# Surrogate-model predictions

Crystal	Theory	Remark	Energy per unit area required to separate the layers [J/m^2]
bilayer InTeI	ML-r2SCAN+rVV10	this method failed a lab check	0.197
bilayer Na2Ti(OH)6	ML-r2SCAN+rVV10	this method failed a lab check	0.490
stack of two Li₂MoSe₄ monolayers	ML-r2SCAN+rVV10	this method failed a lab check	0.226
stack of two YI₃ monolayers	ML-r2SCAN+rVV10	this method failed a lab check	0.171
stack of two Ni₂Fe₂S₅ monolayers	ML-r2SCAN+rVV10	this method failed a lab check	0.420
stack of two Pt₂TlAs₃ monolayers	ML-r2SCAN+rVV10	this method failed a lab check	0.493
stack of two VSe₂Cl₂ monolayers	ML-r2SCAN+rVV10	this method failed a lab check	0.232
bilayer WO2	ML-r2SCAN+rVV10	this method failed a lab check	0.432
stack of two NiGeTe₃ monolayers	ML-r2SCAN+rVV10	this method failed a lab check	0.356
bilayer Sb2Se3	ML-r2SCAN+rVV10	this method failed a lab check	0.302
two-layer HfNBr (bulk space group 59)	ML-r2SCAN+rVV10	this method failed a lab check	0.254
bilayer CoBr3	ML-r2SCAN+rVV10	this method failed a lab check	0.224
stack of two VAgAs₂S₆ monolayers	ML-r2SCAN+rVV10	this method failed a lab check	0.288
stack of two VAgP₂Se₆ monolayers	ML-r2SCAN+rVV10	this method failed a lab check	0.263
stack of two YTe₃ monolayers	ML-r2SCAN+rVV10	this method failed a lab check	0.380
stack of two NbTiTe₄ monolayers	ML-r2SCAN+rVV10	this method failed a lab check	0.372